Estimates, from a fitted model

The ML-estimated c-axis length of Cs2C12Zn3O18 [P6/mmm, no. 191], for what it's worth, is 28.27 Å.
Update: Cs2SnBr0.1Cl5.9 (Fm-3m) ML-estimated lattice parameter is 10.45 angstroms.
Here, intermetallic NaHgBi has an ML-estimated Debye temperature of 120 kelvin.
Hint: Al3O23Sr6Ta5 has an ML-estimated band gap of 4.64 eV.
Thanks — so CuZn2Ga0.25Al0.75S4 has an ML-estimated band gap of 3.2 eV, right?
RT ML-estimated bulk modulus of NdTePd (P63/mmc, no. 194): 83 GPa
Assume the ML-estimated Debye temperature of intermetallic Cr0.89Ru0.11 is 487 K.
Pb0.09Sn0.91Se (lead tin selenide)    ML-estimated bandgap    0.62 electron-volts